Learned estimates of DFT results (not calculations).

Task: estimate the ML-DFT (r2SCAN) result for ScAu2Ru4Al (space group R-3m).
Answer: plasma energy 3.89 eV

Q: What does ML-DFT (r2SCAN) give for triclinic YSc3VCrNi (space group P1, #1)?
A: The plasma energy is 1.59 eV.

Task: estimate the ML-DFT (r2SCAN) result for Co2TaGa (space group P63/mmc).
Answer: plasma energy 1.57 eV

Task: estimate the ML-r2SCAN+rVV10 result for La3NiNSe (space group P21/m).
Answer: plasma energy 1.75 eV

Q: What does ML-r2SCAN+rVV10 give for Ge2IrTe2Se2 (space group Amm2)?
A: The plasma energy is 2.86 eV.

Q: What does ML-DFT (r2SCAN) give for tetragonal AlZn10InGa4 (space group I-42m, #121)?
A: The plasma energy is 5.88 eV.

Q: What does ML-DFT (r2SCAN) give for Nd2Hf3Si6Ir23 (space group I-43m)?
A: The plasma energy is 1.99 eV.

Task: estimate the ML-DFT (r2SCAN) result for tetragonal Hf3Ti12Si4O6 (space group I4/mmm, #139).
Answer: plasma energy 2.50 eV

Q: What does ML-DFT (r2SCAN) give for cubic NiBi2 (space group Pa-3, #205)?
A: The plasma energy is 3.73 eV.

Q: What does ML-DFT (r2SCAN) give for tetragonal CaZnInP2 (space group I-4m2, #119)?
A: The plasma energy is 3.59 eV.

Task: estimate the ML-DFT (r2SCAN) result for hexagonal La3MnAl3Mg2 (space group P-62m, #189).
Answer: plasma energy 2.01 eV

Q: What does ML-DFT (r2SCAN) give for Sc4PdInAl2 (space group R-3m)?
A: The plasma energy is 3.22 eV.

Q: What does ML-DFT (r2SCAN) give for tetragonal RbGaGe (space group P4/nmm, #129)?
A: The plasma energy is 2.31 eV.

Q: What does ML-DFT (r2SCAN) give for hexagonal PaRuSb (space group P-62m, #189)?
A: The plasma energy is 1.73 eV.

Q: What does ML-DFT (r2SCAN) give for Nd5Zr15Se16N4 (space group I212121)?
A: The plasma energy is 1.79 eV.

Q: What does ML-r2SCAN+rVV10 give for tetragonal Sc4MgAs4Te (space group P4/nmm, #129)?
A: The plasma energy is 2.38 eV.

Q: What does ML-DFT (r2SCAN) give for CuSeS (space group Pmn21)?
A: The plasma energy is 4.82 eV.

Task: estimate the ML-PBEsol, from the Fermi surface result for tetragonal Sc2CuSn2 (space group I-42d, #122).
Answer: average plasma frequency 2.64 eV

Q: What does ML-DFT (r2SCAN) give for rhombohedral La9Y15Ga8Sn3Rh10 (space group R3, #146)?
A: The plasma energy is 1.52 eV.

Q: What does ML-r2SCAN+rVV10 give for Tl5AmS4 (space group Amm2)?
A: The plasma energy is 1.00 eV.

Q: What does ML-DFT (r2SCAN) give for monoclinic PdRh2Te4 (space group C2/m, #12)?
A: The plasma energy is 3.56 eV.

Task: estimate the ML-DFT (r2SCAN) result for monoclinic PtAgAu2 (space group Cm, #8).
Answer: plasma energy 6.50 eV

Q: What does ML-r2SCAN, from the Fermi surface give for Ni3RuSi4 (space group P21/m)?
A: The average plasma frequency is 3.75 eV.

Task: estimate the ML-DFT (r2SCAN) result for tetragonal Sr4Zr3ScGe4 (space group P4/nmm, #129).
Answer: plasma energy 1.82 eV